Surrogate-model predictions

formula	space group	functional	energy separation to the next valence band of the same spin [eV]
Mn2Be(BO3)2	C2/m	ML-r2SCAN	0.11
MgGeRuO5	C2/c	ML-r2SCAN	0.03
CeTiO4	P-1	ML-r2SCAN+U	0.04
LiCe2Ag3Pb2Cl16	Cc	ML-r2SCAN+rVV10	0.01
K4YCe3S8	R-3m	ML-r2SCAN+rVV10	0.00
Rb3HgNi2F9	P-3m1	ML-r2SCAN+U	0.01
Ba2RuGeO6	C2/m	ML-r2SCAN	0.44
FrFeTe2O8	P-3m1	ML-r2SCAN+U	0.01
HfYFe4O7	C2	ML-r2SCAN+U	0.04
SrCdFeF7	P21/c	ML-r2SCAN+U	0.00
La3NiO6	R-3	ML-r2SCAN	0.00
Ca6ZnFeO8	P4/mmm	ML-r2SCAN+U	0.82
TlPb2PuBr8	P2/m	ML-r2SCAN+rVV10	0.12
Rb2MoI2Br4	C2/m	ML-r2SCAN+U+rVV10	0.04
Ge2TiVO6	Cc	ML-r2SCAN+U	0.02
La4Al2Co2Si3O18	P-1	ML-r2SCAN+U	0.02
RbNaNpS3	Cmcm	ML-r2SCAN	0.00
Li2Sr12Mn4Ru3O27	P3	ML-r2SCAN+U	0.02
Ba16Ta3Mn8Fe3O38	Cmmm	ML-r2SCAN+U	0.04
Hf2Mn2O7	C2/c	ML-r2SCAN+U	0.02
LaGdO2Cl2	P4mm	ML-r2SCAN	0.01
KVICl6	P1	ML-r2SCAN+U+rVV10	0.18
Mg3VBr8	R-3m	ML-r2SCAN+U+rVV10	0.01
ZnFeCrO4	P4122	ML-r2SCAN+U	0.00